Estimates, from a fitted model

For each compound: ML-estimated refractive index; ML-estimated enthalpy of formation from the elements [eV/atom]; ML-estimated bulk modulus [gigapascals]; ML-estimated band gap energy [electron volts]; ML-estimated Debye temperature Θ_D [K]
NaKSeO4 (P3m1, #156) 1.52 -1.61 31.5 5.00 320
BeInSiO4(OH) 1.74 -2.45 124 5.39 580
CuSeO4 1.87 -0.82 54 2.68 340
Rb0.9K0.1Br 1.55 -2.02 14.2 6.86 140
K0.95Na0.05FeMo2O8 1.92 -1.98 32.4 2.20 290
W3Cd2K2O12 1.81 -2.10 40.3 4.12 250
Mg0.0276Zn0.5244Ca0.273Sr0.175F2 1.45 -3.39 69 8.33 330
Li6PNO4 1.66 -2.12 67 5.70 680